Within ML-r2SCAN, LaAu₄In(110) surface (space group F4̄3m, no. 216) is found to have an adsorption energy of N by r2SCAN of 0.62 eV. Within ML-RPBE, the (21-30) surface of Mg2Ge (space group P-62m) is found to have an adsorption energy of S by RPBE of -1.73 eV. HfNbInC(011̄3) surface (space group P3̄m1, no. 164) was studied in ML-RPBE, where its adsorption energy of H by RPBE equals -0.88 eV. The (10-10) surface of Pt2ScSi2 (space group P63/mmc) was studied in ML-r2SCAN, where its adsorption energy of CO by r2SCAN equals -1.14 eV. Within ML-RPBE, Mn₅Al₈Ga₁₂Se₁₄S₂₁(101̄) surface (space group P1, no. 1) is found to have an adsorption energy of C by RPBE of 4.14 eV. The (011) surface of TiMo2Si6 (space group C222) was studied in an ML model of the study of adsorption in HSE06+D4 (starting from r²SCAN+rVV10's structures), where its adsorption energy of CO by HSE06+D4 equals -1.76 eV. Within ML-RPBE, Fe₅Al₃(001) surface (space group C222₁, no. 20) is found to have an adsorption energy of H by RPBE of -0.38 eV. Li₅Si₂(213̄1) surface (space group R3̄m, no. 166) was studied in an ML model of the study of adsorption in HSE06+D4 (starting from r²SCAN's structures), where its adsorption energy of O by HSE06+D4 equals -1.89 eV.